Estimated by a model fitted to DFT

1. monoclinic zirconium oxide, Cr_i–Sc_Zr pair: ML-predicted HSE06 hybrid DFT E_bind for neutral pair from neutral constituents (> 0 is attractive) 3.85 eV
2. GaN (gallium(III) nitride), H_i–La_Ga pair: ML-HSE06 hybrid DFT E_bind for (La_Ga-H_i)^{+} from La_Ga^{0} + H_i^{+} (> 0 is attractive) 0.66 eV
3. bixbyite In2O3 (space group Ia-3), Si on O's site next to interstitial H: surrogate HSE06 hybrid DFT E_bind for Fermi energy at mid-gap (> 0 is attractive) -0.98 eV
4. 4H-SiC (space group P63mc), P on Si's site next to a vacancy of C: estimated HSE06 hybrid DFT E_bind for (P_Si-V_C)^{2+} from P_Si^{+} + V_C^{+} (> 0 is attractive) 0.36 eV
5. AlN (aluminium nitride), Si_N–B_Al pair: estimated HSE06 hybrid DFT E_bind for (B_Al-Si_N)^{3+} from B_Al^{0} + Si_N^{3+} (> 0 is attractive) 2.79 eV
6. β-gallia (space group C2/m), Ga_O–Al_Ga pair: estimated HSE06 hybrid DFT E_bind for (Al_Ga-Ga_O)^{+} from Al_Ga^{0} + Ga_O^{+} (> 0 is attractive) 0.02 eV
7. HfZrO4 (space group Pc), interstitial Hf next to interstitial O, an ordered alloy: estimated HSE06 hybrid DFT E_bind for (Hf_i-O_i)^{-} from Hf_i^{+} + O_i^{2-} (> 0 is attractive) 0.88 eV
8. cubic yttrium(III) oxide, N_O–K_Y pair: surrogate HSE06 hybrid DFT E_bind for (K_Y-N_O)^{2-} from K_Y^{2-} + N_O^{0} (> 0 is attractive) 0.25 eV
9. ceria (cerium(IV) oxide), Ti_Ce–La_Ce pair: estimated HSE06 hybrid DFT E_bind for Fermi energy at mid-gap (> 0 is attractive) 0.36 eV
10. ZnO (zinc(II) oxide), Li_i–C_i pair: ML-HSE06 hybrid DFT E_bind for Fermi energy at the conduction band edge (> 0 is attractive) 0.42 eV
11. beta-Si3N4 (space group P63/m), Hf on Si's site next to interstitial Na: ML-estimated HSE06 hybrid DFT E_bind for (Hf_Si-Na_i)^{0} from Hf_Si^{-} + Na_i^{+} (> 0 is attractive) 1.02 eV
12. c-boron nitride, V_B–Na_B pair: ML-estimated HSE06 hybrid DFT E_bind for neutral pair from neutral constituents (> 0 is attractive) 3.39 eV